Formula, Symmetry, System, Functional, Remark, Result
(01-1)-oriented Li2Mo3Te4 surface, P-1, from the bulk band edges, ML-r2SCAN meta-GGA, -, ionization potential 4.6 eV
MnTe3Zn2, Cc, -, ML-r2SCAN meta-GGA, -, ε_elec from r2SCAN 7.4
"InGaN (12.5% In)/AlN heterojunction, (0001) orientation, at the in-plane lattice constant of GaN", -, -, ML-HSE06 with spin–orbit coupling, this method failed a lab check, conduction band offset of AlN with respect to In0.125Ga0.875N 1.7 eV
Pt3Ba on amorphous HfSiO4, -, -, ML-r2SCAN meta-GGA, a learned potential made the glass, W_sep (unrelaxed) 1.2 J m-2
trigonal La2O3 (0001)/trigonal SnS2 (0001) interface, -, -, ML-r²SCAN+rVV10 with HSE06 band edges, -, valence band offset of La2O3 with respect to SnS2 0.9 eV
film of Tl (0001) on MgF2 (100) (rutile type), -, -, ML-r²SCAN+rVV10 with HSE06 band edges, -, φ_Bn 1.6 eV
CuV8S10, F-43m, -, ML-HSE06 hybrid DFT, -, predicted energy band gap 0.3 eV
Ca0.5Pb0.5TiO3/KNbO3 on Ba0.5Pb0.5Ti0.25Ge0.75O3(001), -, -, an ML model of a dielectric-dependent hybrid with spin–orbit coupling, this method failed a lab check, conduction band offset of KNbO3 with respect to Ca0.5Pb0.5TiO3 -0.7 eV
(110)-oriented Ba3Be9Bi4O29Ra8 surface, Cm, -, ML-r2SCAN meta-GGA, -, ionization potential 4.0 eV
"AlPSb (37.5% Sb)/GeSn (9.375% Sn) heterojunction, (110) orientation, at the in-plane lattice constant of GaAs", -, -, ML-HSE06 with spin–orbit coupling, this method failed a lab check, conduction band offset of Ge0.90625Sn0.09375 with respect to AlP0.625Sb0.375 0.1 eV
amorphous Al-Si-Y-O (cation ratio Al:Si:Y = 55:35:10), -, -, ML-r2SCAN meta-GGA, a learned potential made the glass, ΔE_form -3.1 eV per atom
amorphous In53Zn27Lu20 oxide, -, -, ML-r²SCAN+rVV10, a learned potential made the glass, Young's modulus of elasticity 105 GPa
NaZn3Hf2O6, P63/mcm, -, ML-r2SCAN meta-GGA, -, predicted energy band gap 0.0 eV
NaCl-type thorium monosulfide, -, -, ML-r2SCAN meta-GGA, -, bare plasma frequency ω_pl 6.4 eV
As2Ga2Sr, P2/m, -, ML-r2SCAN meta-GGA, -, electron effective mass m* 0.18 m0
"amorphous titanium-tantalum-antimony (71 at.% Ti, 12 at.% Ta and 17 at.% Sb)", -, -, ML-r²SCAN+rVV10, a learned potential made the glass, per-atom formation energy -0.2 eV per atom